Estimates, from a fitted model

# ML-estimated heat conductivity [W/m·K]; ML-estimated Debye temperature [K]; ML-estimated melting point [K]; ML-estimated heat of formation [eV/atom]
TbAsPd: 2.3 263 1787 -1.26
Sr2OsS4: 1.2 252 1475 -1.43
YSbSe3: 1.0 202 1230 -1.15
SiO1.8S0.2: 4.9 524 1364 -2.91
ErSr4B3O10: 1.6 409 1804 -3.25
GaAlSb2: 18 282 1034 -0.25
RbTbCdTe3 (space group Cmcm, no. 63): 0.77 146 1310 -1.20
Tm3GaO6: 4.4 420 2352 -3.56